ML estimates (not first-principles results).

| Compound | Functional | Remark | Electron barrier [eV] |
|---|---|---|---|
| PrMg2(110)/KTaO3(110) stack | ML-r²SCAN+rVV10 with HSE06 band edges | this method failed a lab check; 4f levels left out | -0.2 |
| Fm-3m Co(100) on Fm-3m LiCl(100) | ML-r²SCAN+rVV10 with HSE06 band edges | this method failed a lab check | 3.5 |
| Al(111)/Cu2HgSiSe4(010) stack | ML-r²SCAN+rVV10 with HSE06 band edges | this method failed a lab check | 0.0 |
| Im-3m Nb(110) on F-43m SiGe(110) | ML-r²SCAN+rVV10 with HSE06 band edges | this method failed a lab check | 0.6 |